Estimates, from a fitted model

# ML-estimated bulk modulus K [GPa]; ML-estimated thermal conductivity [W/(m K)]
Li3As5O14: 80 5.2
Ba0.75Ce0.25: 10.9 5.4
Ge0.81V0.19: 107 12.8
Sr(HO)2: 31.8 8.1
Fe2.9Ga0.1O4: 183 6.6
LiB9O14: 61 4.99
Ga2GeS4: 30.9 1.94
Pr2SrTe4: 41.6 1.04
Mg3As2O8: 82 4.83
GdPd3B0.088C0.352 (Pm-3m): 146 14.8
CaN12: 20.3 2.81
Tl0.8Hg0.2: 31.5 28.3
Pr2Ti: 39.9 7.4
Al2SeTe2: 31.2 2.03
GeSn2: 54 8.1
IrVFeAl: 228 13.1
SrFeO4: 60 2.48
tetragonal HoAsSe4 (I4_1/amd): 45.2 1.57
Sr2C3: 59 4.76
cubic B0.6C0.4N0.67 (F-43m): 355 404
YVMo: 104 11.6
cubic SnPt3Se4 (Pm-3): 92 3.89
Zr2IrS: 165 9.4
MgTe6Ga2Cd2: 32.1 1.11